amorphous Al53Hf36Zr11 oxynitride with 50% N / ML-r²SCAN+rVV10 (remark: a learned potential made the glass) / formation energy: -2.43 eV/atom
Zn27.3In18.2O54.5 glass / ML-r²SCAN+rVV10 (remark: a learned potential made the glass) / formation energy: -1.63 eV/atom
SiO glass (atomic ratio Si:O = 92:8, density 2.981 g/cm³) / ML-r²SCAN+rVV10 (remark: a learned potential made the glass) / formation energy: 0.02 eV/atom
GeAsSe glass (atomic ratio Ge:As:Se = 50:12:38) / ML-r²SCAN+rVV10 (remark: a learned potential made the glass) / formation energy: -0.05 eV/atom
amorphous Al45Y29Lu26 oxide / ML-r²SCAN+rVV10 (remark: a learned potential made the glass) / formation energy: -3.56 eV/atom
amorphous Fe61Co17Zr11B11 (at.%) / ML-r2SCAN (remark: a learned potential made the glass) / formation energy: 0.01 eV/atom
Al32.6Ta5.3O62.1 glass / ML-r²SCAN+rVV10 (remark: a learned potential made the glass) / formation energy: -3.19 eV/atom
W13.8Bi12Ta4.2O70 glass / ML-r²SCAN+rVV10 (remark: a learned potential made the glass) / formation energy: -2.12 eV/atom
amorphous Ta61B39 oxide / ML-r²SCAN+rVV10 (remark: a learned potential made the glass) / formation energy: -2.84 eV/atom
amorphous Zr59Hf30Ti11 oxide / ML-r²SCAN+rVV10 (remark: a learned potential made the glass) / formation energy: -3.65 eV/atom
Ti23.3Hf6.3Si3.7O66.7 glass / ML-r²SCAN+rVV10 (remark: a learned potential made the glass) / formation energy: -3.34 eV/atom
Hf26.5Al4.1Ti3.4O66 glass / ML-r²SCAN+rVV10 (remark: a learned potential made the glass) / formation energy: -3.64 eV/atom
Zr14.3Ti8.1Si5.2Ta4.9O67.5 glass / ML-r²SCAN+rVV10 (remark: a learned potential made the glass) / formation energy: -3.35 eV/atom
amorphous As42Se37Te21 / ML-r²SCAN+rVV10 (remark: a learned potential made the glass) / formation energy: 0.03 eV/atom
amorphous Sb24Zn31Te45 / ML-r²SCAN+rVV10 (remark: a learned potential made the glass) / formation energy: -0.21 eV/atom
Zr–Y–O–N glass (31.3 at.% Zr, 6.9 at.% Y, 39.6 at.% O and 22.3 at.% N) / ML-r²SCAN+rVV10 (remark: a learned potential made the glass) / formation energy: -2.93 eV/atom
In17.4Nb16.1O66.4 glass / ML-r²SCAN+rVV10 (remark: a learned potential made the glass) / formation energy: -2.41 eV/atom
CSeH glass (atomic ratio C:Se:H = 85:11:4, density 2.803 g/cm³) / ML-r²SCAN+rVV10 (remark: a learned potential made the glass) / formation energy: 0.51 eV/atom
In28.1Zn9.6Ga4.2O58.1 glass / ML-r²SCAN+rVV10 (remark: a learned potential made the glass) / formation energy: -1.75 eV/atom
Zr20.8Ta10.7O68.5 glass / ML-r²SCAN+rVV10 (remark: a learned potential made the glass) / formation energy: -3.44 eV/atom
SiCN:H glass (16 at.% Si, 36 at.% C, 7 at.% N and 41 at.% H, density 2.253 g/cm³) / ML-r²SCAN+rVV10 (remark: a learned potential made the glass) / formation energy: -0.05 eV/atom
Nb19.1La6.6Si5.6O68.8 glass / ML-r²SCAN+rVV10 (remark: a learned potential made the glass) / formation energy: -3.07 eV/atom
amorphous Zn16Se84 / ML-r²SCAN+rVV10 (remark: a learned potential made the glass) / formation energy: -0.11 eV/atom
amorphous Al33As20Sb47 / ML-r²SCAN+rVV10 (remark: a learned potential made the glass) / formation energy: -0.23 eV/atom